- Sc4CuAu2Fe [R-3m, rhombohedral]: ML-DFT-r2SCAN average sound velocity 2.4 km s⁻¹
- Ge2O3 [P2_1/c, monoclinic]: ML-DFT-r2SCAN hole-polaron mass m_pol 2.7 m_e
- AuPdNi [P6_3/mmc, hexagonal]: ML-r²SCAN+rVV10 D(E_F) 0.64 per eV per atom
- C18H7F5 [C2/c, monoclinic]: ML-r²SCAN+rVV10 shifted to the HSE06 gap optical birefringence (λ → ∞) 0.7
- CdS (cadmium sulphide) [F-43m, cubic], Y_Cd: ML-r²SCAN with HSE06 band edges (remark: further charges may be stable) (+1/0) donor level below the conduction band 0.0 eV
- FeCo2SbN [Cmcm, orthorhombic]: ML-DFT-r2SCAN ħω_p (max) 2.1 eV
- F-43m InAs(110) covered by P2_1/c NdSe2(100): ML-r²SCAN+rVV10 with HSE06 band edges (remark: 4f levels left out) conduction band step from the substrate to the film 0.1 eV
- BaMgRhBi2 [P4/mmm, tetragonal]: ML-DFT-r2SCAN Debye temperature (Θ_D) 190 K